Surrogate-model predictions

formula  functional  work of separation [J/m²]
P63/mmc Os(0001) on I4/mmm In(101)  ML-r2SCAN+rVV10  3.11
Pnnm FeSe2(101) on Fm-3m MgO(100)  ML-r2SCAN+rVV10  0.44